La6SnAsIr2 (Pnma), (001) surface by ML-DFT-r2SCAN => E_vac − E_F 2.55 eV
intermetallic Sc2Zn2In (No. 127), (201) face by ML-DFT-r2SCAN => E_vac − E_F 3.94 eV
Ni4Pd (Cm), (22-1) surface by ML-DFT-r2SCAN => E_vac − E_F 4.79 eV
intermetallic Th3Be6Ga2Cu4 (No. 115), (001) face by ML-DFT-r2SCAN => E_vac − E_F 2.89 eV
Sr3CuAu2 (Cmcm), (101) surface by ML-r²SCAN+rVV10 => E_vac − E_F 2.70 eV
LiTiO2 (I41/amd), (310) surface by ML-r²SCAN+rVV10 => E_vac − E_F 2.09 eV
DyF2Ge2 (I4/mmm), (102) surface by ML-DFT-r2SCAN => E_vac − E_F 3.82 eV
Ba5La6Sc4In14Sn21 (No. 21), (001) face by ML-DFT-r2SCAN => E_vac − E_F 3.17 eV